Properties predicted by machine learning for materials that may not exist (not calculations)

Q: What does ML-r2SCAN give for Mg4Ti3Mn3Al2Ga12 [R3m]?
A: The plasma frequency is 2.47 eV.

Task: estimate the ML-r2SCAN result for Be2Ni3 [P4/mmm].
Answer: plasma frequency 5.27 eV

Task: estimate the ML-r2SCAN result for AlNi8V3 [R3m].
Answer: plasma frequency 2.12 eV

Task: estimate the ML-r2SCAN result for Ag10GeIn4Sn [I4/mmm].
Answer: plasma frequency 5.94 eV